ML estimates for possibly hypothetical materials:

Q: What does ML-r2SCAN give for the a-Al2O3–Sb3Mg interface (remark: a learned potential made the glass)?
A: The unrelaxed Wad is 1.15 J m-2.

Task: estimate the ML-r2SCAN result for the a-HfO2–crystalline Cr3Ni interface (remark: a learned potential made the glass).
Answer: unrelaxed Wad 3.02 J m-2

Q: What does ML-r2SCAN give for the a-Al2O3–BeNb interface, with 4.5 O/nm² at the interface (remark: a learned potential made the glass)?
A: The unrelaxed Wad is 2.48 J m-2.

Q: What does ML-r2SCAN give for the a-ZrO2–HfMn interface, with 2 O/nm² at the interface (remark: a learned potential made the glass)?
A: The unrelaxed Wad is 4.13 J m-2.

Q: What does ML-r2SCAN give for the a-Al2O3–FeSi interface (remark: a learned potential made the glass)?
A: The unrelaxed Wad is 1.11 J m-2.

Q: What does ML-r2SCAN give for the a-Al2O3–crystalline LaZrN2 interface (remark: a learned potential made the glass)?
A: The unrelaxed Wad is 2.01 J m-2.

Q: What does ML-r2SCAN give for the a-SiO2–LaTa interface (remark: a learned potential made the glass)?
A: The unrelaxed Wad is 2.35 J m-2.

Q: What does ML-r2SCAN give for the a-Al2O3–Sn3La interface (remark: a learned potential made the glass)?
A: The unrelaxed Wad is 1.21 J m-2.

Q: What does ML-r2SCAN give for the a-Al2O3–Al3Mg interface, with 4.5 O/nm² at the interface (remark: a learned potential made the glass)?
A: The unrelaxed Wad is 2.63 J m-2.

Q: What does ML-r2SCAN give for the a-Al2O3–crystalline Mo3RhN4 interface, with 2 O/nm² at the interface (remark: a learned potential made the glass)?
A: The unrelaxed Wad is 2.45 J m-2.

Task: estimate the ML-r2SCAN result for the a-Al2O3–largely disordered Nb3Ta interface, with 2 O/nm² at the interface (remark: a learned potential made the glass).
Answer: unrelaxed Wad 2.71 J m-2

Q: What does ML-r2SCAN give for Mo3Ag on amorphous ZrO2 (remark: a learned potential made the glass)?
A: The unrelaxed Wad is 1.47 J m-2.

Q: What does ML-r2SCAN give for the a-HfO2–ZrLa interface (remark: a learned potential made the glass)?
A: The unrelaxed Wad is 3.01 J m-2.

Task: estimate the ML-r2SCAN result for the a-ZrO2–Ti3Ag interface (remark: a learned potential made the glass).
Answer: unrelaxed Wad 3.63 J m-2

Q: What does ML-r2SCAN give for the a-HfO2–PtRe interface, with 2 O/nm² at the interface (remark: a learned potential made the glass)?
A: The unrelaxed Wad is 2.41 J m-2.

Task: estimate the ML-r2SCAN result for crystalline MoC on amorphous SiO2 (remark: a learned potential made the glass).
Answer: unrelaxed Wad 0.72 J m-2

Q: What does ML-r2SCAN give for the a-Al2O3–crystalline Nb3WC4 interface (remark: a learned potential made the glass)?
A: The unrelaxed Wad is 1.13 J m-2.

Task: estimate the ML-r2SCAN result for Cu3Zr on amorphous ZrO2 (remark: a learned potential made the glass).
Answer: unrelaxed Wad 2.64 J m-2

Q: What does ML-r2SCAN give for crystalline Si3VC4 on amorphous Al2O3 (remark: a learned potential made the glass)?
A: The unrelaxed Wad is 1.71 J m-2.

Q: What does ML-r2SCAN give for the a-HfO2–MoY interface (remark: a learned potential made the glass)?
A: The unrelaxed Wad is 3.38 J m-2.

Task: estimate the ML-r2SCAN result for the a-Al2O3–Sc interface, with 7 O/nm² at the interface (remark: a learned potential made the glass).
Answer: unrelaxed Wad 2.84 J m-2

Q: What does ML-r2SCAN give for crystalline Al3W on amorphous Al2O3 (remark: a learned potential made the glass)?
A: The unrelaxed Wad is 1.75 J m-2.

Task: estimate the ML-r2SCAN result for the a-Al2O3–crystalline Ta3NbC4 interface (remark: a learned potential made the glass).
Answer: unrelaxed Wad 1.33 J m-2

Task: estimate the ML-r2SCAN result for W3Mn on amorphous HfO2 (remark: a learned potential made the glass).
Answer: unrelaxed Wad 2.99 J m-2

Q: What does ML-r2SCAN give for the a-ZrO2–largely disordered Pt3Rh interface (remark: a learned potential made the glass)?
A: The unrelaxed Wad is 1.51 J m-2.

Task: estimate the ML-r2SCAN result for the a-HfO2–largely disordered Zn3Nb interface, with 7 O/nm² at the interface (remark: a learned potential made the glass).
Answer: unrelaxed Wad 3.30 J m-2

Task: estimate the ML-r2SCAN result for the a-Al2O3–crystalline TaWN2 interface (remark: a learned potential made the glass).
Answer: unrelaxed Wad 1.18 J m-2

Task: estimate the ML-r2SCAN result for the a-ZrO2–largely disordered La interface (remark: a learned potential made the glass).
Answer: unrelaxed Wad 4.24 J m-2

Q: What does ML-r2SCAN give for the a-HfSiO4–crystalline Pd3Zr interface (remark: a learned potential made the glass)?
A: The unrelaxed Wad is 1.96 J m-2.

Q: What does ML-r2SCAN give for the a-HfO2–crystalline PtW interface, with 4.5 O/nm² at the interface (remark: a learned potential made the glass)?
A: The unrelaxed Wad is 2.92 J m-2.

Task: estimate the ML-r2SCAN result for the a-SiO2–Co3Lu interface (remark: a learned potential made the glass).
Answer: unrelaxed Wad 2.09 J m-2

Q: What does ML-r2SCAN give for AlY on amorphous ZrO2 with 7 O/nm² between them (remark: a learned potential made the glass)?
A: The unrelaxed Wad is 3.56 J m-2.